Surrogate-model predictions

Formula	Symmetry	Case	Method	Result
low quartz (SiO2)	-	Be–Si defect pair (Be_{Si}–Si_{i})	ML-predicted HSE06	E_bind (positive if bound) for (Be_{Si}-Si_{i})[+2] formed from Be_{Si}[0] + Si_{i}[+2] 4.61 eV
monoclinic HfO2	P21/c, no. 14	Ag–F defect pair (AgHf–FO)	estimated HSE06	E_bind (positive if bound) for (Ag_{Hf}-F_{O})[−1] formed from Ag_{Hf}[−2] + F_{O}[+1] 1.14 eV
hexagonal GeO2	-	Lu–P defect pair (LuGe–PGe)	surrogate HSE06	E_bind (positive if bound) for (Lu_{Ge}-P_{Ge})[+2] formed from Lu_{Ge}[+1] + P_{Ge}[+1] 0.26 eV
diamond-cubic Ge	Fd-3m, no. 227	Be–Sn defect pair (BeGe–SnGe)	ML-HSE06	E_bind (positive if bound) for Fermi energy at mid-gap 0.01 eV